Estimates, from a fitted model

# ML-estimated atomic volume Ω [Å³]; ML-estimated highest optical phonon frequency [THz]; ML-estimated Debye temperature θ_D [K]; ML-estimated room-temperature thermal conductivity [W/(m K)]; ML-estimated heat of formation [eV per atom]
Ce₃Co₄Ge₄ = 18.19 8.35 310 9.3 -0.65
CdP = 21.5 10.1 260 2.34 -0.17
Sr₄SbTeO = 30.7 8.90 240 0.98 -1.89
HgSH₆C₂IO = 14.31 87.4 160 0.94 -0.27
K₂YbC₄H₅O₇ = 12.43 84.4 310 2.25 -1.39
BrAl3O4 = 12.46 26.4 590 6.6 -3.14
BaH₂CIO₃F = 15.66 91.9 220 1.11 -1.85
GaH₇N₃S₂ = 10.59 85.3 330 2.02 -0.27
BiH3NO5F = 10.90 88.2 260 0.80 -0.89
K₃B₇O₁₂ = 12.04 46.0 440 3.69 -2.65
Li₂Na₂Sm₄Nb₂O₁₃ = 12.92 22.6 410 1.41 -3.14
GeTe₃ = 30.7 6.55 160 1.12 -0.09
K₂NbAgSe₄ = 30.4 9.23 150 0.79 -0.98
TbSbAu2 = 21.7 4.45 160 21.5 -0.73
Pb₃SrF₈ = 16.77 9.94 240 0.86 -2.80
CsZn₀.₇₅Cd₀.₂₅InTe₃ = 37.6 6.23 140 0.55 -0.74
ZrCo₃C₉S₃O₁₅ = 16.79 53.4 300 3.26 -1.22
Sm₂Nb₂SO₇ = 14.12 24.0 390 2.13 -3.20
Cd₂Ag₅Sb₅F = 22.8 5.97 160 11.4 -0.20
SnPH₄Na₅CsO₃ = 17.72 58.0 270 0.97 -1.09
AsC₂H₄NaO₆ = 10.80 80.7 330 1.39 -1.17
SmTiNbO₆ = 12.49 25.8 480 2.05 -3.35
InRbTe2 = 36.9 5.37 140 0.94 -0.81
Na2In2B2O7 = 11.92 38.6 410 3.24 -2.26
Li3CeB = 21.0 18.2 260 7.0 -0.19
InH₂C₆S₄N₂Br₄ (space group Cmcm) = 20.3 87.7 160 1.50 -0.01
CeCl3O9 (space group P21/c) = 15.35 34.5 230 2.06 -0.75
H₁₁IN₂O₃ = 9.92 106 300 1.32 -0.71
Zn₂Te₂O₇ = 12.38 23.3 380 2.64 -1.40
TbKTe₃Hg = 33.8 5.18 140 0.62 -1.08
Lu₂Re₃Ni₇ = 14.02 9.20 310 15.2 -0.24
CsScGeS₄ = 26.7 13.7 220 1.18 -1.41